Neural-network predictions for materials that may not exist (not calculations):

compound  space group  case  method  result
tetragonal ordered Ba0.5Sr0.5CaSi  P4mm  at T = 300 K  ML-r2SCAN  isotopically pure lattice thermal conductivity 1.94 W/m·K
Cs2MgSiTe4  C2  -  ML-r2SCAN+rVV10  isotopically pure average lattice thermal conductivity at 300 K (r2SCAN, BTE) 0.39 W/m·K
tetragonal AcLiNH  P4/nmm  -  ML-r2SCAN  isotopically pure average lattice thermal conductivity at 300 K (r2SCAN, BTE) 6.1 W/m·K
trigonal ZrZnN2  P3m1  temperature: 300  ML-r2SCAN  isotopically pure average lattice thermal conductivity at 300 K (r2SCAN, BTE) 8.3 W/m·K
orthorhombic ordered MgGe0.5Si0.5N2  Pmn21  at T = 300 K  ML-r2SCAN  isotopically pure lattice thermal conductivity 69 W/m·K
tetragonal magnesium gallate  P42mc  -  ML-r2SCAN  isotopically pure average lattice thermal conductivity at 300 K (r2SCAN, BTE) 19.0 W/m·K
trigonal lanthanum oxysulfide  P-3m1  temperature: 300  ML-r2SCAN  isotopically pure average lattice thermal conductivity at 300 K (r2SCAN, BTE) 10.9 W/m·K
RbV5Se8  Cm  at 300 K  ML-r2SCAN  isotopically pure lattice thermal conductivity 2.19 W/m·K